Estimates, from a fitted model

For each compound: ML-estimated band gap [electronvolts]; ML-estimated high-frequency dielectric constant; ML-estimated volume per atom [Å³]; ML-estimated melting temperature T_m [K]; ML-estimated thermal conductivity [W/(cm K)]
InMo3.4Cr0.6S8 is 0.45 10.7 18.3 1572 0.038
Ce0.1Y0.9VSe2O8 is 2.6 4.70 13.1 1030 0.018
BiNaK2SbBr9 is 2.5 4.04 35 690 0.0030
K4P3Pd3S12 is 1.9 4.53 26 878 0.014
FeAlO2 is 2.6 3.99 10.1 2054 0.11
MoBr2.98I0.02 is 2.2 4.45 28 736 0.015
Hf0.1994Sn0.7976Se is 0.73 15.1 26 1167 0.0076
Sr0.9La0.1GeO3 is 4.9 3.17 14.5 1740 0.022
PbTe0.36O0.09Se0.35S0.2 is 0.39 21.3 29 1126 0.0073
ErIn3O6 is 3.3 3.91 13.3 2233 0.079
CuSbPbS1.8Se1.2 is 1.0 11.8 24 854 0.0055
Cs2SnI0.5Cl5.5 is 3.5 2.88 32 766 0.0059
Ba3Sb2Se7 is 1.4 7.6 31 1151 0.0065
As0.6Sb0.4SeBr is 1.9 8.6 28 594 0.008
Sn0.95Ge0.05Se is 0.8 16.9 27 980 0.012
Na5CsO3 (No. 136) is 3.1 2.92 17.0 1055 0.021
NaInO3 (R-3) is 3.2 3.03 13.1 1191 0.036
MnH2S2 is 3.3 4.40 16.3 791 0.032
AgK2O4V is 2.8 3.25 17.2 1046 0.010
Ca2HfIrS5.95Se0.05 is 1.3 7.6 21 1634 0.018
Tl6Zn(SeO5)2 is 3.0 4.40 18.4 844 0.0069
LuNdO3 is 5.4 4.20 14.2 2515 0.024
LiSc0.3In0.7Se2O6 is 4.9 3.36 13.9 1016 0.015
Ba0.94Sr0.06CuOF is 3.1 3.59 17.5 1381 0.015
Zn0.75Sr0.25CN2 is 3.9 3.31 14.1 1147 0.023
Ga3AgTe5 is 1.2 9.2 30 1030 0.014
NaF0.99Cl0.01 is 10.8 1.72 12.6 1252 0.14
As2MgCo3O9 is 3.2 3.33 11.6 1535 0.033
Mg2MnO4 is 2.4 4.00 10.3 1965 0.063
Zr6K2O13 is 5.1 3.91 13.8 2274 0.030
Bi2FBrO2 is 2.9 5.6 17.6 960 0.010
Cs2Te0.95Se0.05I6 (Fm-3m) is 1.5 5.9 44 824 0.0046